## CaCo3Si4O12 (space group I4132), (310) surface, from the bulk band edges
ML-r2SCAN+U results
ionization potential: 6.62 eV

## a-SiO2/a-HfO2 (oxide layer: 75% Mo + 25% Mg)
ML-r2SCAN results
remark: a learned potential made the glass; this method failed a lab check; the HfO2 is largely crystalline
threshold shift: -0.246 V